Surrogate-model predictions for materials that may not exist:

Q: What does ML-r2SCAN meta-GGA give for YPt2GeSi (P4/nmm)?
A: The interband imaginary permittivity ε″ at 0.5 eV is 49.

Q: What does ML-r2SCAN+rVV10 give for a cubic CaS (100)/rhombohedral CdCl2 (0001) junction?
A: The shortest nearest-neighbour distance across the interface is 3.29 Å.

Q: What does ML-r2SCAN meta-GGA give for Ba3Pd3In (Cmcm)?
A: The percentage of solar radiation absorbed by an opaque slab is 46.3 %.

Task: estimate the ML-r2SCAN meta-GGA result for Sc3Cu2Ir4 (C2/m).
Answer: minimum reflectance of the dip 50.7 %